According to ML-r²SCAN+rVV10, KNaY2Mg4Se8 (I-42m) has a minimum lattice thermal conductivity of 0.59 W/mK.

According to ML-r²SCAN+rVV10, Sr2NdAgS4 (P2/m) has a minimum lattice thermal conductivity of 0.62 W/mK.

At the ML-r2SCAN level, BaMg3Ta9Cu3Rh6 (P-42m) (remark: probably metallic, and in good metals electrons carry most of the heat) shows a minimum lattice thermal conductivity of 0.67 W/mK.

According to ML-r2SCAN, Ca7Pt2Hg2 (P-1) (remark: probably metallic, and in good metals electrons carry most of the heat) has a minimum lattice thermal conductivity of 0.36 W/mK.

According to ML-r2SCAN, Ca2Rh2Mg3Sn (Cm) (remark: probably metallic, and in good metals electrons carry most of the heat) has a minimum lattice thermal conductivity of 0.65 W/mK.

According to ML-r2SCAN, SrPtSi11 (C2/m) (remark: probably metallic, and in good metals electrons carry most of the heat) has a minimum lattice thermal conductivity of 1.1 W/mK.

According to ML-r2SCAN, Ta2In3Pd20I3 (R3m) (remark: probably metallic, and in good metals electrons carry most of the heat) has a minimum lattice thermal conductivity of 0.56 W/mK.

At the ML-r2SCAN level, Ca2As2Cu (I4/mmm) (remark: probably metallic, and in good metals electrons carry most of the heat) shows a minimum lattice thermal conductivity of 0.69 W/mK.

At the ML-r2SCAN level, Ba2Pd3Al5Si (P-6m2) (remark: probably metallic, and in good metals electrons carry most of the heat) shows a minimum lattice thermal conductivity of 0.69 W/mK.

At the ML-r2SCAN level, Al8Fe7Ni3Rh2W18 (P4/mmm) (remark: probably metallic, and in good metals electrons carry most of the heat) shows a minimum lattice thermal conductivity of 1.1 W/mK.

According to ML-r2SCAN, BNi3Si4 (P21/m) (remark: probably metallic, and in good metals electrons carry most of the heat) has a minimum lattice thermal conductivity of 1.8 W/mK.

According to ML-r2SCAN, GdHoZn6C2 (Pm-3m) (remark: probably metallic, and in good metals electrons carry most of the heat) has a minimum lattice thermal conductivity of 1.0 W/mK.

According to ML-r2SCAN, Cs3GaSe4 (I-42m) has a minimum lattice thermal conductivity of 0.26 W/mK.

According to ML-r2SCAN, SrAu2S2 (I41/amd) has a minimum lattice thermal conductivity of 0.36 W/mK.

According to ML-r2SCAN, Zr2Fe3W (R-3m) (remark: probably metallic, and in good metals electrons carry most of the heat) has a minimum lattice thermal conductivity of 1.0 W/mK.

According to ML-r2SCAN, Sr2InRhSe5 (Cmc21) has a minimum lattice thermal conductivity of 0.50 W/mK.